## Te-Ge-As glass (23 at.% Ge and 12 at.% As, balance Te)
an ML model of a learned potential results
density: 5.26 g/cm³

## Se-As-Sb glass (26 at.% As and 10 at.% Sb, balance Se)
an ML model of a learned potential results
density: 4.49 g/cm³